Estimated by a model fitted to DFT

| crystal | method | remark | result |
|---|---|---|---|
| Pnma Cr3C2(001) on Pm-3m ThTe(110) | ML-predicted r²SCAN+rVV10 | - | work per unit area to separate the interface into two free surfaces 3.12 J m-2 |
| cubic SrCl₂ (111) on a monoclinic In₂Ge₂O₇ (110) substrate | ML-predicted r²SCAN+rVV10 | - | work per unit area to separate the interface into two free surfaces 0.51 J m-2 |
| Im-3m K(100) on C2/m Ta2Te3(20-1) | ML-predicted r²SCAN+rVV10 | - | work per unit area to separate the interface into two free surfaces 0.8 J m-2 |
| cubic HfN (100) on a tetragonal HgCdTe₂ (001) [zincblende (100)] substrate | ML-predicted r²SCAN+rVV10 | this method failed a lab check: work of separation | work per unit area to separate the interface into two free surfaces 1.3 J m-2 |
| Sc(0001) on NiGe(210) (MnP structure) | ML-predicted r²SCAN+rVV10 | this method has passed no lab check, and failed one on pairs that react | reversible work per unit area to separate the interface into two free surfaces 3.19 J m-2 |
| I41md NbP(001) on P63/mmc AlTi4N3(0001) | ML-predicted r²SCAN+rVV10 | - | work per unit area to separate the interface into two free surfaces 4.56 J m-2 |
| ε-Cu₁₅Si₄ (100) on a cubic InSb (100) substrate | ML-predicted r²SCAN+rVV10 | this method failed a lab check: work of separation | work per unit area to separate the interface into two free surfaces 1.51 J m-2 |
| I4/mcm V5Si3(100) on P42/mnm MnF2(110) | ML-predicted r²SCAN+rVV10 | this method failed a lab check: work of separation | work per unit area to separate the interface into two free surfaces 1.96 J m-2 |
| fcc Ag (100) on a tetragonal CuInS₂ (103) substrate | ML-predicted r²SCAN+rVV10 | this method failed a lab check: work of separation | work per unit area to separate the interface into two free surfaces 1.32 J m-2 |
| C2/m TaTe2(20-1) on R-3m Bi2Te2Se(0001) | ML-predicted r²SCAN+rVV10 | this method failed a lab check: work of separation | work per unit area to separate the interface into two free surfaces 0.28 J m-2 |
| orthorhombic Cu₂GeTe₃ (101) on a NaTl-type LiGa (111) substrate | ML-predicted r²SCAN+rVV10 | - | work per unit area to separate the interface into two free surfaces 1.42 J m-2 |
| tetragonal Zr₃Si (100) on a rhombohedral RbLaO₂ (101̄4) substrate | ML-predicted r²SCAN+rVV10 | this method failed a lab check: work of separation | work per unit area to separate the interface into two free surfaces 1.4 J m-2 |
| kesterite Cu₂ZnSnS₄ (100) on a cubic Ar (100) substrate | ML-predicted r²SCAN+rVV10 | - | work per unit area to separate the interface into two free surfaces 0.15 J m-2 |
| orthorhombic LaRh (010) on a β-W (100) substrate | ML-predicted r²SCAN+rVV10 | - | work per unit area to separate the interface into two free surfaces 3.1 J m-2 |
| hexagonal NbAu₂ (112̄0) on a monoclinic XeF₄ (102̄) substrate | ML-predicted r²SCAN+rVV10 | this method failed a lab check: work of separation | work per unit area to separate the interface into two free surfaces 3.94 J m-2 |
| Zn (0001) deposited on Ni₂Si (210) | ML-predicted r²SCAN+rVV10 | this method has passed no lab check, and failed one on pairs that react | reversible work per unit area to separate the interface into two free surfaces 2.27 J m-2 |